Calculated results with some random noise added

| Formula | Space group | Case | Functional | Remark | Result |
|---|---|---|---|---|---|
| zinc-blende indium phosphide | #216 | V(In)-mediated Be(In) diffusion, 4- charge state | approximate DFT (r2SCAN) | The guest and the vacancy have formal charges of one sign, so they may repel, and be kept together only by the definition | 3D migration energy barrier Em 2.07 eV |
| α-quartz SiO2 | P3221 | As on Si's site next to C on O's site | approximate hybrid DFT (HSE06) | As_Si–C_O can rearrange into a lower defect | pair binding energy for EF at midgap (energy cost of separating the pair) 2.83 eV |
| HfZrO4 | Pc | vacancy of Zr next to interstitial H, an ordered alloy | approximate hybrid DFT (HSE06) | the host may rearrange around v_Zr–H_i(0); the host may rearrange around v_Zr(-1); v_Zr can rearrange into a lower defect | pair binding energy for (V(Zr)–H(i))× from V(Zr)′ + H(i)• (energy cost of separating the pair) 1.72 eV |
| wurtzite aluminum nitride | #186 | V(N)–C(N) pair | approximate hybrid DFT (HSE06) | - | (0/-) level relative to the valence band maximum 4.27 eV |
| hexagonal lanthanum oxide | #164 | Sr(La)–F(O) pair | approximate hybrid DFT (HSE06) | a level of F_O(0) may be missing | pair binding energy for neutral defects (energy cost of separating the pair) 4.71 eV |
| Al2O3 | R-3c | Li migration by the interstitial mechanism, corundum, charge +1 | approximate hybrid DFT (HSE06) | - | E_mig within the (0 0 1) plane 2.35 eV |
| zircon (ZrSiO4) | - | Al(Si)–Al(Si) pair | approximate hybrid DFT (HSE06) | - | pair binding energy for (Al(Si)–Al(Si))′′ from Al(Si)′ + Al(Si)′ (energy cost of separating the pair) 0.05 eV |
| rutile SnO2 | P42/mnm | In on Sn's site next to Zn on Sn's site | approximate hybrid DFT (HSE06) | the host may rearrange around In_Sn–Zn_Sn(-1) | (-/2-) level relative to the valence band maximum 1.57 eV |
| GeO2 | P42/mnm | Ca migration by the interstitial mechanism, rutile, charge +2 | approximate DFT (r2SCAN) | - | [0 0 1] migration barrier 0.33 eV |
| InGaZnO4 | P2/m | Sn on Ga's site next to a vacancy of Zn, an ordered alloy | approximate hybrid DFT (HSE06) | - | pair binding energy for (Sn(Ga)–V(Zn))′ from Sn(Ga)• + V(Zn)′′ (energy cost of separating the pair) 0.74 eV |
| zinc-blende ZnTe | #216 | V(Zn)-mediated Mg(Zn) diffusion, 2- charge state | approximate DFT (r2SCAN) | - | 3D migration energy barrier Em 1.65 eV |
| β-silicon nitride | - | H(i)–B(Si) pair | approximate hybrid DFT (HSE06) | - | pair binding energy for EF at the CBM (energy cost of separating the pair) -0.75 eV |
| cubic yttrium oxide | #206 | V(Y)–Al(Y) pair | approximate hybrid DFT (HSE06) | the host may rearrange around Al_Y–v_Y(-1) | (-/3-) level relative to the valence band maximum 1.9 eV |
| monoclinic ZrO2 | P21/c | Ga on Zr's site next to Ta on Zr's site | approximate hybrid DFT (HSE06) | some electrons of Ga_Zr–Ta_Zr(-3) may be the host's own | (-/3-) level relative to the valence band maximum 5.09 eV |
| rutile titanium dioxide | #136 | interstitial Hf (Hf(i)) diffusion, 4+ charge state | approximate DFT (r2SCAN) | In r2SCAN a form with the displaced host atom further from the guest, or the host further rearranged, lies up to 0.6 eV below the lowest compact form | [0 0 1] migration barrier 1.07 eV |
| wurtzite GaN | P63mc | C on N's site next to Mg on Ga's site | approximate hybrid DFT (HSE06) | the host may rearrange around C_N(+3) | pair binding energy for (C(N)–Mg(Ga))•••• from C(N)••• + Mg(Ga)× + h⁺ (energy cost of separating the pair) 2.84 eV |
| bixbyite In2O3 | Ia-3 | Hf on In's site next to N on O's site | approximate hybrid DFT (HSE06) | - | (2+/+) level relative to the valence band maximum 1.61 eV |
| m-hafnium oxide | - | W(Hf)–La(Hf) pair | approximate hybrid DFT (HSE06) | - | pair binding energy for (La(Hf)–W(Hf))′ from La(Hf)′ + W(Hf)× (energy cost of separating the pair) -0.06 eV |
| diamond cubic Si | Fd-3m | C on Si's site next to Sn on Si's site | approximate hybrid DFT (HSE06) | - | pair binding energy for neutral defects (energy cost of separating the pair) 0 eV |
| diamond-cubic carbon | #227 | V(C)-mediated N(C) diffusion, neutral charge state, unpaired electrons: 1 | approximate DFT (r2SCAN) | - | 3D migration energy barrier Em 6.21 eV |
| periclase (magnesium oxide) | - | V(Mg)–Na(Mg) pair | approximate hybrid DFT (HSE06) | - | pair binding energy for neutral defects (energy cost of separating the pair) 1.08 eV |
| 4H-silicon carbide | - | O(C)–Ge(Si) pair | approximate hybrid DFT (HSE06) | - | pair binding energy for neutral defects (energy cost of separating the pair) 0.54 eV |
| β-gallium oxide | - | Sn(Ga)–Ge(Ga) pair | approximate hybrid DFT (HSE06) | - | pair binding energy for neutral defects (energy cost of separating the pair) -0.1 eV |
| BN | F-43m | K migration by the interstitial mechanism, zinc-blende, charge +1 | approximate hybrid DFT (HSE06) | - | 3D migration energy barrier Em 1.5 eV |